Estimates, from a fitted model

Mg₈Sn₃Si (room temperature) — ML-estimated thermal conductivity: 4.73 W/m·K
NiGeS3 (room temperature) — ML-estimated thermal conductivity: 3.57 W/m·K
Ca₀.₃₄Ba₀.₆₆F₂ (room temperature) — ML-estimated thermal conductivity: 2.15 W/m·K
La2NiGe4Sb2O15 (room temperature) — ML-estimated thermal conductivity: 4.96 W/m·K